Machine-learning estimates, not calculations

[estimated r²SCAN+rVV10] F-43m SiGe(110) on P63/mmc TlInS2(0001): work of separation = 0.69 J/m²
[estimated r²SCAN+rVV10] cubic TbHg (100)/cubic lanthanum monotelluride (100): work of separation = 1.5 J/m²